{"compound": "Lu2S7Ti2", "space_group": "No. 227", "method": "ML-r2SCAN meta-GGA", "static dielectric constant ε_0": 141}
{"compound": "Zn6Cd4Si5Te20", "space_group": "Cmce", "method": "ML-r2SCAN meta-GGA", "static dielectric constant ε_0": 11.0}
{"compound": "calcium selenogallate (CaGa2Se4)", "space_group": "No. 70", "method": "ML-HSEsol", "static dielectric constant ε_0": 11.0}
{"compound": "Ba2CN2O3Si", "space_group": "No. 189", "method": "ML-PBE0", "static dielectric constant ε_0": 9.2}
{"compound": "Mn6Se16Si5", "space_group": "No. 166", "method": "ML-r²SCAN and r²SCAN+rVV10", "static dielectric constant ε_0": 10.7}
{"compound": "Be6CO12Si4", "space_group": "No. 217", "method": "ML-r2SCAN meta-GGA", "static dielectric constant ε_0": 6.14}
{"compound": "Cd4Hg12S5Se15Zn4", "space_group": "No. 85", "method": "ML-r²SCANh", "static dielectric constant ε_0": 16.5}
{"compound": "Ba2Li2O19Si8", "space_group": "No. 58", "method": "ML-r2SCAN meta-GGA", "static dielectric constant ε_0": 6.8}